According to ML-r2SCAN meta-GGA, ScGaO3 [P6_3cm] (at 300 K) has an isotopically pure lattice thermal conductivity of 12.8 W/(m K).

At the ML-r2SCAN meta-GGA level, PbCo on a ZrO2 substrate, with 7 O/nm² at the interface (remark: a learned potential made the glass; this method failed a lab check) shows an effective work function of 4.81 eV.